Estimates, from a fitted model

Columns: ML-estimated Debye temperature [K]; ML-estimated polycrystalline bulk modulus [gigapascals]; ML-estimated mean atomic volume [Å^3]; ML-estimated formation energy [eV atom⁻¹]; ML-estimated thermal conductivity [W/(m K)]
SmGe₆Pd₆ 282, 133, 16.47, -0.59, 12
Na₆Ge₂O₇ 419, 54, 13.83, -2.03, 3.3
TiGeO4 675, 215, 10.06, -2.60, 5.0
YAu2 234, 109, 20.3, -0.81, 55
AlErSi₂ 372, 92, 18.74, -0.52, 30
Bi0.2P0.8 250, 43.5, 21.8, -0.05, 3.9
C₂₀.₄Rh₅.₆₈Ru₀.₀₂Ge₃.₉ 463, 132, 11.55, 0.28, 25
Ca2SiPd3 281, 99, 18.38, -0.82, 44
CuEuAs₄ 240, 54, 22.0, -0.54, 3.2
ZrV6Sn6 403, 127, 17.94, -0.26, 3.6
ReRu₄Si₃ 410, 262, 12.97, -0.49, 19
Pr₂GeS₅ 292, 63, 22.8, -1.69, 1.4
AgBi 120, 49.6, 24.7, 0.03, 17
WTe0.9Se1.1 198, 46.8, 22.6, -0.39, 14
Ag6HgS4 150, 54, 20.1, -0.14, 0.25
FeCaH₄Cl₅O₂ 257, 22.9, 16.97, -1.48, 1.8
Pd₂DyB₂C 349, 182, 12.55, -0.55, 15
Au₅Pb₂O₆ 169, 76, 16.06, -0.37, 1.6
NbYSe₂ 272, 91, 21.2, -1.45, 5.6
Ir₂Sn₄O 236, 138, 19.33, -0.59, 2.6
Cd6Ge3MoO15 343, 106, 13.32, -1.70, 1.8
B2Pt 404, 274, 9.63, -0.08, 41
TbGeNi₃ 315, 130, 14.66, -0.59, 11
SeNiPb 199, 71, 19.84, -0.31, 7.6